Surrogate-model predictions for possibly hypothetical materials (not simulated directly)

According to ML-HSE06, NaSrHfSbO6 (P21/m) has an estimated energy gap of 5.38 eV.
At the ML-r2SCAN level, the (1 0 3) surface plane of MgNb2Pd9 (P4/mmm) shows a surface energy of 1.82 J m-2.
According to ML-r2SCAN, Zr4UN4 (I4/m) has an intraband plasma frequency of 3.04 eV.
At the ML-r2SCAN level, Sr2Rh3Sb4 (Fmmm) shows an estimated energy gap of 0.00 eV.
According to ML-r²SCAN with HSE06 band edges, the point defect Al_Hf in Pb4HfTi3O12 (I4mm) (remark: further charges may be stable) has a (0/-1) charge transition level above the VBM of 0.17 eV.
According to ML-r2SCAN, Cr2Cu3PtRh3 (P63mc) has a formation energy of -0.10 eV/atom.
At the ML-r2SCAN level, SrNb5Al2Ga6 (Pmmn) shows a formation energy of -0.44 eV/atom.
According to ML-HSE06, the (0 1 1) surface plane of La4Y2Sn3Se12 (P-1) (from the bulk band edges) has an ionization potential of 5.09 eV.
At the ML-r2SCAN level, Rb3YTa2O8 (P-3m1) shows a conduction-band effective mass of 0.54 mₑ.
At the ML-HSE06 + SOC level, GaAs0.0625Sb0.9375/In0.25Al0.75As0.5625Sb0.4375 on In0.25Al0.75As(001) (remark: this method failed a lab check) shows a valence band offset (GaAs0.0625Sb0.9375 relative to In0.25Al0.75As0.5625Sb0.4375) of 0.74 eV.
At the ML-r²SCAN with HSE06 band edges level, the ErH2/H-terminated diamond(111) metal-semiconductor junction (remark: this method failed a lab check; 4f levels left out) shows a barrier height Φ_Bn of 4.32 eV.
At the ML-r²SCAN+rVV10 with HSE06 band edges level, an A15 Nb3Au(100)/orthorhombic AlGaN2(010) [wurtzite (10-10)] stack (remark: this method failed a lab check) shows a barrier height Φ_Bn of 1.74 eV.